| Crystal | Space group | System | Method | Remark | Result |
|---|---|---|---|---|---|
| amorphous Si62Y18Mg15Ti5 oxide | - | - | ML-HSE06 | a learned potential made the glass | predicted gap with tail states 4.89 eV |
| FeSiS3 | R-3 | neutral Si vacancy, Si-rich | ML-r2SCAN | - | formation energy 2.70 eV |
| Cd3Ir on amorphous ZrO2 with 7 O/nm² between them | - | - | ML-r2SCAN | a learned potential made the glass; this method failed a lab check | effective work function 5.03 eV |
| MgZn$_{3}$Si$_{4}$As$_{8}$ | P1, triclinic | - | ML-HSEsol | - | predicted band gap 1.84 eV |
| YInGa$_{2}$S$_{6}$ | C2/c, monoclinic | (100)-oriented surface | ML-r2SCAN+rVV10 | - | ionization energy 6.76 eV |
| Ba$_{3}$MgAlGaO$_{6}$ | P$\bar{1}$, triclinic | (001)-oriented surface, from the bulk band edges | ML-r2SCAN+U | - | ionization energy 3.35 eV |
| ZrO$_{2}$ covered by crystalline Zr$_{3}$ScC$_{4}$ | - | - | ML-r2SCAN | a learned potential made the glass; this method failed a lab check | effective work function 3.63 eV |
| Pt$_{2}$Si(100) deposited on Ge(100) | - | - | ML-r2SCAN+rVV10 with HSE06 band edges | this method failed a lab check | electron barrier 0.67 eV |
| P4/mmm BaNb4O6(001) on C2/c CaGa4O7(100) | - | - | ML-r2SCAN+rVV10 with HSE06 band edges | this method failed a lab check | electron barrier 0.90 eV |
| HfO$_{2}$ covered by crystalline W$_{3}$VN$_{4}$ | - | - | ML-r2SCAN | a learned potential made the glass; this method failed a lab check | effective work function 4.36 eV |
| Zr$_{3}$MoN$_{5}$ | P$\bar{1}$, triclinic | - | ML-r2SCAN | - | formation energy -1.51 eV per atom |
| VN(100) contact to ML GaTe | - | - | ML-r2SCAN+rVV10 | - | unrelaxed work of separation 0.40 J/m² |
| AlAs0.5625P0.4375/Al0.8125Ga0.1875As0.25P0.75 on In0.25Ga0.75As(110) | - | - | ML-HSE06 with spin–orbit coupling | this method failed a lab check | hole barrier from the first layer into the second -0.02 eV |
| melt-quenched amorphous GeSiSbSe (atomic ratio Ge:Si:Sb:Se = 3:17:34:46) | - | - | ML-r2SCAN+D3 | a learned potential made the glass | predicted gap without tail states 1.44 eV |
| Zr$_{4}$Ta$_{10}$V$_{3}$Pt | Cmmm, orthorhombic | - | ML-r2SCAN | - | plasma frequency 3.08 eV |
| BaSrTiAs2O9 | Cc | - | ML-HSE06 | - | electronic permittivity 3.36 |